Estimates, from a fitted model

# ML-estimated static dielectric constant
Rb4Ru2Cl10O | 8
SrHf0.1Ti0.9O3 | 270
Al2NiS4 (space group Fd-3m) | 11
Ba2BNbO6 (space group C2/m) | 24
BaNb2Bi2O9 | 180
Sr0.6SPb0.4 (space group Fm-3m) | 36
LiMg0.8Zn0.2AsO4 (space group Pnma) | 7.7
Sr1.81Ca0.19TiO4 | 48
Mn2ZnWO6 | 21
Ca4PrNd3O10 (space group Cm) | 22
Nd(YO2)3 | 14
In0.93O0.99Sc0.01 | 13
Pt3WO6 | 15
Sr4CaTa4S15 | 35
MgTiSb2O8 | 18
Ba2Dy0.2Gd0.8NbCe0.018O6.04 | 42